Surrogate-model predictions

Formula & Space group & System & Functional & Remark & Result \\
\hline
wurtzite GaN & - & nearest-neighbour pair of Re at a site normally held by Ga and S substituting for N & ML-HSE06 & shallow levels aren't counted & location of ε(+3/+2) above the valence band edge 0.83 eV \\
c-BN & - & 1NN complex of Cu at an interstitial site with a vacancy on the N sublattice & surrogate HSE06 & shallow levels aren't counted & transition level above valence band (-1/-2) 5.55 eV \\
Hf0.5Zr0.5O2 in hafnia's polar orthorhombic form, with Hf and Zr in alternate (001) planes & - & In substituting for Hf paired with substitutional Si on the Zr sublattice & ML-estimated HSE06 & - & defect-pair binding energy for In_Hf(-1) + Si_Zr(0) → In_Hf–Si_Zr(-1) 0.33 eV \\
bixbyite Y2O3 & - & first-neighbour pair formed by one Sn atom in place of a host Y atom and a single Hf atom replacing Y & surrogate HSE06 & - & binding energy of the -1 complex 0.52 eV \\
ZrO2 & - & diffusing Sb interstitials with charge +3, monoclinic & estimated r2SCAN & - & migration enthalpy 2.22 eV \\
InGaZnO4 & P2/m & La occupying one Ga site in the first coordination shell of one Ba atom in place of a host Ga atom, an ordered alloy & ML-predicted HSE06 & - & Fermi-level-dependent binding energy at mid-gap 0.23 eV \\
3C-SiC & - & O on C's site next to Pd on C's site & surrogate HSE06 & - & energy gain upon O_C(+2) + Pd_C(-1) → O_C–Pd_C(+1) 1.5 eV \\
wurtzite AlN & - & Ni_Al substitution paired with a H_i interstitial & ML-HSE06 & - & charge-conserving binding energy for Ni_Al(-1) + H_i(-1) → Ni_Al–H_i(-2) -0.1 eV \\
α-Al2O3 & - & W at a site normally held by Al adjacent to P on the O sublattice & ML-HSE06 & shallow levels aren't counted & transition level for +5/+4 relative to the VBM 1.05 eV \\
Sc2O3 & - & 0 state of interstitial Zr, bixbyite & surrogate HSE06 & - & migration barrier 1.97 eV \\
quartz (SiO2) & P3221 & single Sc atom replacing Si and a vacancy left by a missing O atom on neighbouring sites & estimated HSE06 & shallow levels aren't counted & +1/-1 ionization level above the VBM 4.2 eV \\
zinc-blende SiGe & - & N on Ge's site next to a vacancy of Ge, an ordered alloy & surrogate HSE06 & shallow levels aren't counted & transition level for +1/0 relative to the VBM 0.04 eV \\